Learned estimates of DFT results for materials that may not exist.

We ran ML-r²SCAN+rVV10 with HSE06 band edges on CaZn2P2(0001) (P-3m1) on a calcium fluoride (110) (Fm-3m) substrate and found that its valence offset (film less substrate) is 5.72 eV.
When AlGaN2(010) (Pmc2_1) [wurtzite (10-10)] on an yttrium fluorosulfide (10-10) (P6_3/mmc) substrate is calculated with ML-r²SCAN+rVV10 with HSE06 band edges, the valence offset (film less substrate) is -0.11 eV.
We ran ML-r²SCAN+rVV10 with HSE06 band edges on I-42d CuAlSe2(110) on I23 Bi12SiO20(110) and found that its valence offset (film less substrate) is 1.49 eV.
When P41212 TeO2(100) on R3c BaB2O4(11-20) is calculated with ML-r²SCAN+rVV10 with HSE06 band edges, the valence offset (film less substrate) is 0.75 eV.
We ran ML-r²SCAN+rVV10 with HSE06 band edges on cadmium selenide (100) (F-43m) on a barium stannate (100) (Pm-3m) substrate and found that its valence offset (film less substrate) is 1.54 eV.
When zinc aluminum selenide (100) (I-4) on a BaMg2Sb2(0001) (P-3m1) substrate is calculated with ML-r²SCAN+rVV10 with HSE06 band edges, the valence offset (film less substrate) is -2.79 eV.
When zinc gallate (111) (Fd-3m) on a cadmium oxide (100) (Fm-3m) substrate is calculated with ML-r²SCAN+rVV10 with HSE06 band edges, the valence offset (film less substrate) is -0.62 eV.
When I-42d AgAlTe2(110) on Fm-3m SnTe(111) is calculated with ML-r²SCAN+rVV10 with HSE06 band edges, the valence offset (film less substrate) is -0.95 eV.
We ran ML-r²SCAN+rVV10 with HSE06 band edges on platinum(II) sulfide (101) (P4_2/mmc) on an indium oxide (110) (Ia-3) substrate and found that its valence offset (film less substrate) is 1.97 eV.
We ran ML-r²SCAN+rVV10 with HSE06 band edges on PrCuS2(001) (P2_1/c) on a silver gallium sulfide (103) (I-42d) substrate (remark: 4f levels left out) and found that its valence offset (film less substrate) is 0.48 eV.
We ran ML-r²SCAN+rVV10 with HSE06 band edges on copper tantalum telluride (110) (P-43m) on a calcium fluoride (111) (Fm-3m) substrate, lattice match 2 and found that its valence offset (film less substrate) is 5.40 eV.
We ran ML-r²SCAN+rVV10 with HSE06 band edges on Ba5Nb4O15(0001) (P-3m1) on a barium aluminate (0001) (P6_322) substrate, lattice match 2 and found that its valence offset (film less substrate) is -0.27 eV.
We ran ML-r²SCAN+rVV10 with HSE06 band edges on ruthenium diphosphide (001) (Pnnm) on a hafnium diselenide (0001) (P6_3/mmc) substrate, lattice match 2 and found that its valence offset (film less substrate) is 0.23 eV.
We ran ML-r²SCAN+rVV10 with HSE06 band edges on F-43m BAs(100) on F-43m Li2AgSb(110) and found that its valence offset (film less substrate) is -0.53 eV.
When Cc Cu2SiS3(010) on Pm-3m SrTiO3(110) is calculated with ML-r²SCAN+rVV10 with HSE06 band edges, the valence offset (film less substrate) is 2.58 eV.
We ran ML-r²SCAN+rVV10 with HSE06 band edges on cadmium bromide (0001) (P6_3mc) [4H polytype] on a zirconium germanate (001) (I4_1/a) substrate and found that its valence offset (film less substrate) is 0.91 eV.
When P-3m1 MgI2(0001) on P63mc CdS(10-10) is calculated with ML-r²SCAN+rVV10 with HSE06 band edges, the valence offset (film less substrate) is -0.39 eV.
We ran ML-r²SCAN+rVV10 with HSE06 band edges on ruthenium diantimonide (010) (Pnnm) on a magnesium aluminate (110) (Fd-3m) substrate and found that its valence offset (film less substrate) is 3.20 eV.
When P63mc AlN(10-10) on Ia-3 Dy2O3(110) is calculated with ML-r²SCAN+rVV10 with HSE06 band edges (remark: 4f levels left out), the valence offset (film less substrate) is 1.13 eV.
When yttrium fluoride (101) (Pnma) on an indium phosphide (110) (F-43m) substrate is calculated with ML-r²SCAN+rVV10 with HSE06 band edges, the valence offset (film less substrate) is -5.76 eV.
When potassium niobate (010) (Amm2) on a copper indium sulfide (101) (I-42d) substrate, lattice match 2 is calculated with ML-r²SCAN+rVV10 with HSE06 band edges, the valence offset (film less substrate) is -2.66 eV.
We ran ML-r²SCAN+rVV10 with HSE06 band edges on Bi2Te2Se(0001) (R-3m) on a KDyS2(0001) (R-3m) substrate (remark: 4f levels left out) and found that its valence offset (film less substrate) is -0.86 eV.
We ran ML-r²SCAN+rVV10 with HSE06 band edges on Fm-3m K2O(110) on P63/mmc BN(0001) and found that its valence offset (film less substrate) is 2.63 eV.
When magnesium germanium phosphide (100) (I-42d) on a mercuric fluoride (111) (Fm-3m) substrate is calculated with ML-r²SCAN+rVV10 with HSE06 band edges, the valence offset (film less substrate) is 2.15 eV.